Machine-learned estimates follow: all values approximate what the named method would give, and none is a calculation or measurement. Some random noise has been added.

For the first-neighbour pair formed by one Fe atom in an interstitial position and P substituting for N in wurtzite GaN, ML-HSE06 gives the defect binding energy (pair and separate parts all uncharged, positive means bound) as 0.90 eV.
For a complex of an interstitial W atom and an interstitial Pd atom at nearest-neighbour separation in orthorhombic Si2N2O (remark: all defects neutral), we find the ML-HSE06 defect-defect binding energy to be 1.85 eV.
Q: What is the ML-r2SCAN relaxed separation work (lower of the values for leaving the impurity on the film or on the substrate) for the Ni(111)/TaN-ended ε-TaN-type TaN(11-21) interface after the addition of H at a coverage of 0.10 ML (remark: not checked against measurements)? A: 3.01 J/m².
For the Cu(001)/rutile-type SnO2(110) stack with F at a coverage of 0.38 ML between the layers (remark: this method failed a lab check: a work of adhesion's change between two substrates), the interfacial work of separation (both surfaces relaxed, impurity retained by the one that binds it more strongly) at the ML-r2SCAN+rVV10 level of theory is 1.7 J/m2.
As for TiN(001) on TaN(001) (rock salt structure) with 1.0e15 atoms/cm² of S where the two meet (remark: this method has passed no lab check, and failed one on pairs that react), the relaxed separation work with ML-r2SCAN+rVV10 comes out at 2.0 J/m2.
[ML-r2SCAN] The work of separation (relaxed, with the impurity staying on whichever surface gives the lower energy) for Ir(111)/B-ended aluminium diboride-type VB2(0001) with Cl impurities at 1.9e14 cm⁻² between film and substrate (remark: not checked against measurements) is 1.1 J/m².
Note on a complex of the Al_La substitutional defect and one vanadium atom in place of a host La atom at nearest-neighbour separation in hexagonal La2O3: neutral-pair binding energy with ML-HSE06 is about 0.88 eV.
The ML-HSE06 value of the defect-defect binding energy for Be occupying one Si site and Au on the Si sublattice on neighbouring sites in silicon (remark: all defects neutral) is 1.0 eV.
The association energy (energy released on pairing, with all species neutral) for Zr on the C sublattice directly beside one Sb atom in place of a host C atom in diamond, according to ML-HSE06, is 0.3 eV.
Turning to the Cu3Au(111)/Ni2Si(101) (Co2Si structure) stack with 7.4 atoms of Al per square nanometre between the layers (remark: this method has passed no lab check, and failed one on pairs that react), the ML-r2SCAN+rVV10 work of separation after relaxation amounts to 3.02 J/m2.
If ML-HSE06 is used for Ag occupying one Si site and O at an interstitial site in adjacent positions in the SiGe (F-43m) lattice (remark: all defects neutral), the resulting pair binding energy is 0.4 eV.
The ML-HSE06 number for the neutral-state binding energy of a single Sc interstitial as a nearest neighbour of the W interstitial in SiC (F-43m) is 3.0 eV.
Note that the ML-HSE06 total complex binding energy (summed formation energies of the neutral constituents minus that of the neutral cluster) for a cluster of one Be and one Mg substituted next to a vacancy in Ge (Fd-3m) is about 2.4 eV.
Evaluating the bulk-to-interface segregation energy for an extra Ni atom between lattice sites at the interface between CuTe and Si(110) (remark: an idealized interface) with ML-r2SCAN gives -1.5 eV.
With the ML-HSE06 functional, the pair binding energy (neutral charge states, negative if unbound) for Sn on the Te sublattice as a nearest neighbour of an adsorbed F atom in monolayer MoTe2 works out to 2.68 eV.
We consider S substituting for Si located at the Si(110)/PdGa boundary (remark: an idealized interface), for which the ML-r2SCAN bulk-to-interface transfer energy (dopant energy at the best interface site minus that in the semiconductor) is -2.34 eV.
